Machine-learning estimates, not calculations

α-germanium, substitutional O atom next to a substitutional vanadium atom / ML-predicted DFT-HSE06 / binding energy of the complex ((O$_{\mathrm{Ge}}$-vanadium$_{\mathrm{Ge}}$)[+] formed from O$_{\mathrm{Ge}}$[0] + vanadium$_{\mathrm{Ge}}$[+], positive if bound) 1.54 eV
rock-salt titanium(IV) carbide [Fm-3m], vacancy-mediated Zr diffusion on the Ti sublattice / ML-DFT-r2SCAN / migration barrier 5.18 eV
zinc-blende gallium monoarsenide [F-43m], F incorporated on the As sublattice next to the H interstitial (F$_{\mathrm{As}}$–H$_{\mathrm{i}}$) / estimated DFT-HSE06 / binding energy of the complex ((F$_{\mathrm{As}}$-H$_{\mathrm{i}}$)[-] formed from F$_{\mathrm{As}}$[0] + H$_{\mathrm{i}}$[-], positive if bound) 1.51 eV
diamond cubic elemental silicon, substitutional Bi atom next to the Cr interstitial (Bi$_{\mathrm{Si}}$–Cr$_{\mathrm{i}}$) / estimated DFT-HSE06 (remark: shallow levels aren't counted) / (2+/+) level relative to the valence band maximum 0.53 eV
cubic BAs [F-43m], Ni on B's site next to Si on As's site / estimated DFT-HSE06 (remark: shallow levels aren't counted) / (-/2-) level relative to the valence band maximum 1.52 eV
θ-aluminium oxide [C2/m], diffusion of interstitial C, 4+ charge state / estimated DFT-r2SCAN / migration barrier 1.67 eV
wurtzite aluminium nitride, In incorporated on the Al sublattice next to In incorporated on the Al sublattice (In$_{\mathrm{Al}}$–In$_{\mathrm{Al}}$) / ML-predicted DFT-HSE06 / binding energy of the complex ((In$_{\mathrm{Al}}$-In$_{\mathrm{Al}}$)[0] formed from In$_{\mathrm{Al}}$[0] + In$_{\mathrm{Al}}$[0], positive if bound) -0.06 eV
beta-gallia, Al incorporated on the Ga sublattice next to the C interstitial (Al$_{\mathrm{Ga}}$–C$_{\mathrm{i}}$) / estimated DFT-HSE06 (remark: shallow levels aren't counted) / (2+/+) level's depth below the conduction band minimum 1.79 eV